Properties predicted by machine learning for known or invented materials:

Formula & Symmetry & System & Theory & Remark & Result \\
\hline
monoclinic FeRh$_{15}$O$_{24}$ & Pc & - & ML-r2SCAN+rVV10 & - & hole effective mass 6.6 m0 \\
hexagonal RbRh$_2$Au$_3$(30$\bar{3}$1) surface & P6/mmm & - & ML-r2SCAN+rVV10 & - & surface energy γ 1.15 J m⁻² \\
Ti3Ta3Ge4 & Amm2 & (001) surface & ML-DFT (r2SCAN) & - & work function φ 3.88 eV \\
tetragonal ordered Mg$_{0.25}$Zn$_{0.75}$Se & I$\bar{4}$2m & lithium dopant on a magnesium site (Li$_\text{Mg}$) & ML-hybrid DFT (HSE06) & further charges may be stable & (0/1−) charge transition level above the VBM 0.24 eV \\
paraelectric CsH$_2$PO$_4$ & - & interstitial phosphorus (P$_\text{i}$) & ML-hybrid DFT (HSE06) & further charges may be stable & (0/1−) charge transition level above the VBM 4.53 eV \\
rhombohedral Zr$_2$Nb$_3$Fe(01$\bar{1}$2) surface & R$\bar{3}$m & - & ML-DFT (PBEsol) & - & work function φ 3.75 eV \\
orthorhombic Ag$_2$CaGaF$_7$ & Imma & neutral calcium vacancy defect (Vac$_\text{Ca}$), Ca-rich conditions & ML-DFT (r2SCAN) & - & E$_{form}$ 10.09 eV \\
rhombohedral Rb$_2$AuI & R$\bar{3}$m & - & ML-r2SCAN+rVV10 & - & effective mass of electrons 0.53 m0 \\
cubic Li$_3$NbO$_4$ & I$\bar{4}$3m & erbium dopant on a lithium site (Er$_\text{Li}$) & ML-hybrid DFT (HSE06) & further charges may be stable; 4f levels left out & (1+/0) charge transition level above the VBM 4.63 eV \\
triclinic Ga$_8$Si$_7$CO$_{28}$ & P1 & - & ML-DFT (r2SCAN) & - & formation energy -2.41 eV/atom \\
Rb3In2CrO6 & C2 & - & ML-hybrid DFT (HSE06) & - & estimated bandgap 3.19 eV \\
hexagonal MnTe(10$\bar{1}$2)/antifluorite K$_2$Te(110) heterojunction & - & - & ML-r2SCAN+rVV10 with HSE06 band edges & - & valence band offset E$_v$(MnTe) − E$_v$(K$_2$Te) 1.43 eV \\
RbSb & P21/c & (001) surface & ML-DFT (r2SCAN) & - & surface energy γ 0.15 J m⁻² \\
In$_x$Ga$_{1-x}$As (x = 0.6875)/AlAs heterojunction, (001) orientation, at the in-plane lattice constant of InP & - & - & ML-HSE06+SOC & this method failed a lab check & conduction band offset E$_c$(AlAs) − E$_c$(In$_{0.6875}$Ga$_{0.3125}$As) 0.72 eV \\
Ba2MoCdAs2 & Pmma & neutral Cd vacancy, Cd-rich & ML-r2SCAN+rVV10 & - & E$_{form}$ 0.88 eV \\
orthorhombic Th$_2$MgIn$_2$P$_4$S$_{16}$ & Cmc2$_1$ & - & ML-DFT (r2SCAN) & - & ion-clamped dielectric constant (r²SCAN) 5.27 \\
tetragonal AlGaAs$_2$(001) [zincblende (100)]/tetragonal HgCdTe$_2$(100) [zincblende (110)] heterojunction & - & - & ML-r2SCAN+rVV10 with HSE06 band edges & - & valence band offset E$_v$(AlGaAs$_2$) − E$_v$(HgCdTe$_2$) 0.09 eV \\
orthorhombic In$_2$Te$_3$ & Pnma & neutral tellurium vacancy defect (Vac$_\text{Te}$), Te-rich conditions & ML-r2SCAN+rVV10 & - & E$_{form}$ 1.36 eV \\
cubic ScF$_3$(100) with a hexagonal WN(10$\bar{1}$0) overlayer & - & - & ML-r2SCAN+rVV10 with HSE06 band edges & this method failed a lab check & electron barrier height 2.42 eV \\
rhombohedral Ca$_3$Mg$_2$Al$_7$(0001) surface & R$\bar{3}$m & - & ML-DFT (r2SCAN) & - & work function φ 3.04 eV \\
rhombohedral GaNbF$_6$(11$\bar{2}$6) surface & R$\bar{3}$ & from the bulk band edges & ML-hybrid DFT (HSE06) & - & VBM depth below vacuum 8.03 eV \\
amorphous (ZrO$_2$)$_{0.94}$(ZnO)$_{0.06}$ & - & - & ML-DFT (r2SCAN) & a learned potential made the glass & static relative permittivity ε$_r$ 24.0 \\
a-ZrO$_2$ with a largely disordered W$_3$La overlayer & - & - & ML-DFT (r2SCAN) & a learned potential made the glass; this method failed a lab check & metal gate effective work function 3.56 eV \\
cubic GaP(110) grown on hexagonal MoTe$_2$(0001) & - & - & ML-r2SCAN+rVV10 & this method failed a lab check & interfacial work of separation 0.28 J m⁻² \\